Machine-learning estimates, not calculations

β-Si3N4, Ga_Si-Hf_Si pair; ML-predicted HSE06; binding energy for all-neutral constituents: 0.08 eV
4H-SiC, Sn_Si-Te_Si complex; ML-HSE06; stabilization energy of the pair in Sn_Si(0) + Te_Si(+1) → Sn_Si–Te_Si(+1): -0.07 eV
α-quartz SiO2, Na_Si substitutional defect next to C on the O sublattice; ML-estimated HSE06; binding energy, neutral complex from neutral partners: 6.52 eV
wurtzite GaN, Mo at a site normally held by Ga with one As atom in place of a host N atom as its nearest neighbour; ML-estimated HSE06; binding energy (attraction positive) for As_N(0) + Mo_Ga(+1) → As_N–Mo_Ga(+1): 0.53 eV
monoclinic ZrO2, Al_Zr-Zr_O complex; ML-HSE06 (remark: shallow levels aren't counted); energy of the -1/-2 transition below the conduction band bottom: 0.24 eV
In2O3 (Ia-3), interstitial Ru carrying total charge 0, bixbyite; surrogate HSE06; migration enthalpy: 1.63 eV
C (Fd-3m), vanadium migration by the vacancy mechanism, diamond-cubic, on C's site, paired with a vacancy of C, charge -2; ML-DFT (r2SCAN); migration barrier: 6.64 eV
SrTiO3 (I4/mcm), +5 state of interstitial Re, tetragonal; surrogate r2SCAN; long-range migration barrier: 2.64 eV